Learned estimates of DFT results for known or invented materials (not first-principles results).

ML-r2SCAN predicts that monoclinic Ag1 La1 Se3 Sn1 (P21/m, monoclinic) has a rigidity modulus of 19.4 GPa.